MoS₂SeTeW in P-42m by ML-r²SCAN+rVV10 => plasma frequency 0.61 eV
Nd4Ge9Se3 in Ama2 by ML-r²SCAN+rVV10 => plasma frequency 2.46 eV